* interface between HfC and AlGaAs2 (110): ML-DFT-r2SCAN γ_int 0.9 J/m2
* interface between CaSi and 4H-SiC (0001): ML-DFT-r2SCAN γ_int 1.9 J/m2
* interface between TiAl and BAs (110): ML-DFT-r2SCAN γ_int 0.6 J/m2
* interface between CoSi and ZnS (001): ML-DFT-r2SCAN γ_int 2.0 J/m2
* HfC on Si(001), with segregated Al: ML-DFT-r2SCAN γ_int 1.3 J/m2
* interface between NiSi and α-Ga2O3 (0001): ML-DFT-r2SCAN γ_int -0.4 J/m2
* interface between RhGe and GaN (000-1): ML-DFT-r2SCAN γ_int 1.7 J/m2
* interface between Ti4P3 and AlGaAs2 (001): ML-DFT-r2SCAN γ_int 0.8 J/m2
* ScIr2 on ZnSe(001): ML-DFT-r2SCAN γ_int 0.2 J/m2
* interface between TaRh3 and GaN (10-10): ML-DFT-r2SCAN γ_int 2.0 J/m2
* CoAl on CdS(0001): ML-DFT-r2SCAN γ_int 0.8 J/m2
* interface between Sc and 3C-SiC (110): ML-DFT-r2SCAN γ_int 0.0 J/m2
* PtGe on ZnSe(001): ML-DFT-r2SCAN γ_int 1.1 J/m2
* AuSn on SiGe(001): ML-DFT-r2SCAN γ_int 0.7 J/m2
* interface between La2Ni3 and 3C-SiC (001): ML-DFT-r2SCAN γ_int 1.0 J/m2
* interface between AuCu and InGaAs2 (001): ML-DFT-r2SCAN γ_int 0.7 J/m2
* Hf2Au on CdTe(001): ML-DFT-r2SCAN γ_int 0.5 J/m2
* Er5Ga3 on Ge(111): ML-DFT-r2SCAN γ_int -1.0 J/m2
* interface between Hf5Ge3 and Ge (111): ML-DFT-r2SCAN γ_int 0.8 J/m2
* interface between IrSn and CdSe (0001): ML-DFT-r2SCAN γ_int 0.7 J/m2
* interface between TaTe2 and β-Ga2O3 (001): ML-DFT-r2SCAN γ_int 1.0 J/m2
* CaPb3 on CdS(000-1): ML-DFT-r2SCAN γ_int -1.0 J/m2
* interface between ErH2 and β-Ga2O3 (100): ML-DFT-r2SCAN γ_int -4.1 J/m2
* interface between NiGa and GaP (110): ML-DFT-r2SCAN γ_int 1.0 J/m2